Estimated by a model fitted to DFT

{"formula": "α-Al2O3", "sg": "R-3c", "case": "N on O's site next to Ta on Al's site", "xc": "estimated HSE06", "remark": "shallow levels aren't counted", "acceptor ionization energy (0/-1) [eV]": 6.66}
{"formula": "HfO2", "sg": "Pca21", "case": "Mg on Hf's site next to Na on Hf's site", "xc": "ML-predicted HSE06", "remark": "shallow levels aren't counted", "acceptor ionization energy (0/-1) [eV]": 1}
{"formula": "4H-SiC", "sg": "P63mc", "case": "Cl on Si's site next to Si on C's site", "xc": "ML-predicted HSE06", "remark": "shallow levels aren't counted", "(+3/+2) triple donor level above the valence band [eV]": 0.72}